However they are worded, all statements below give machine-learned estimates of the named method's results, not calculations or measurements. Some random noise has been added.

For the interface between Cu(111) and BaO-ended BaZrO3(001) (cubic perovskite structure) containing 2.8 atoms/nm² of Cl (remark: not checked against measurements), the ML-r2SCAN relaxed work of separation is about 0.4 J/m2.
For the relaxed work of separation of Ir(111) on monazite-type LaPO4(001) with P at a coverage of 1/4 ML trapped beneath the film (remark: not checked against measurements), ML-r2SCAN yields 0.1 J/m2.
Question: For CuZn(110)/CuAl2-type Ni2B(101) with 7.3 atoms/nm² of H between film and substrate (remark: not checked against measurements), what is the film-substrate work of separation (including relaxation, with the impurity remaining on the surface where it is more stable) in ML-r2SCAN? Answer: about 2.6 J/m².
Checked the ML-r2SCAN segregation energy per dopant atom for the MoAl5 (relaxed from COD 1522874)/Si(111) heterointerface hosting interstitial Cr (remark: an idealized interface) and got -2.1 eV.
For C substituting for Si with Zn on the Si sublattice as its nearest neighbour in orthorhombic Si2N2O, the neutral-pair binding energy expected from ML-HSE06 is 1.70 eV.
Checked the ML-HSE06 binding energy (energy released when two neutral defects form a neutral pair) for the centre in SnO (P4/nmm) resulting from the capture of the Ru interstitial by the Sn monovacancy and got about 1.4 eV.
The ML-HSE06 result for the pair binding energy of germanium containing substitutional B and Au at a site normally held by Ge as nearest neighbours (remark: all defects neutral) is 0.4 eV.
The ML-r2SCAN work of adhesion (energy per area to part the interface into relaxed surfaces, leaving the impurity where the energy is lower) for Au(111) on TiN(110) (rock salt structure) with B impurities at 2.0e14 cm⁻² trapped beneath the film (remark: not checked against measurements) is 1.91 J/m².
